{"formula": "monolayer WS2 on Ta(100)", "xc": "ML-r2SCAN+rVV10 with HSE06 band edges", "remark": "this method failed a lab check", "Ec − EF at the interface [eV]": 0.71}
{"formula": "1L Bi2Te3 on an Ag(100) electrode", "xc": "ML-r2SCAN+rVV10 with HSE06 band edges", "remark": "this method failed a lab check", "Ec − EF at the interface [eV]": -0.81}
{"formula": "1L GaSe on a ZrC(100) electrode", "xc": "ML-r2SCAN+rVV10 with HSE06 band edges", "remark": "this method failed a lab check", "Ec − EF at the interface [eV]": 0.51}
{"formula": "1L GeSe on a ZrN(100) electrode", "xc": "ML-r2SCAN+rVV10 with HSE06 band edges", "remark": "this method failed a lab check", "Ec − EF at the interface [eV]": 0.27}
{"formula": "1L ZrS2 on a Sb(01-12) electrode", "xc": "ML-r2SCAN+rVV10 with HSE06 band edges", "remark": "this method failed a lab check", "Ec − EF at the interface [eV]": 0.27}
{"formula": "1L phosphorene on a RhTe2 electrode", "xc": "ML-r2SCAN+rVV10 with HSE06 band edges", "remark": "this method failed a lab check", "Ec − EF at the interface [eV]": 1.08}
{"formula": "1L SnSe2 on a PtTe2 electrode", "xc": "ML-r2SCAN+rVV10 with HSE06 band edges", "remark": "this method failed a lab check", "Ec − EF at the interface [eV]": 0.15}
{"formula": "1L SnS on a TiTe2 electrode", "xc": "ML-r2SCAN+rVV10 with HSE06 band edges", "remark": "this method failed a lab check", "Ec − EF at the interface [eV]": 1.72}
{"formula": "1L MoSSe (Se side down) on a Mo(100) electrode", "xc": "ML-r2SCAN+rVV10 with HSE06 band edges", "remark": "this method failed a lab check", "Ec − EF at the interface [eV]": 0.82}
{"formula": "1L PtSe2 on a NbSe2 electrode", "xc": "ML-r2SCAN+rVV10 with HSE06 band edges", "remark": "this method failed a lab check", "Ec − EF at the interface [eV]": 1.34}
{"formula": "1L MoSSe (S side down) on a Ti(11-20) electrode", "xc": "ML-r2SCAN+rVV10 with HSE06 band edges", "remark": "this method failed a lab check", "Ec − EF at the interface [eV]": 1.09}
{"formula": "1L WSe2 on a Pt(111) electrode", "xc": "ML-r2SCAN+rVV10 with HSE06 band edges", "remark": "this method failed a lab check", "Ec − EF at the interface [eV]": 1.17}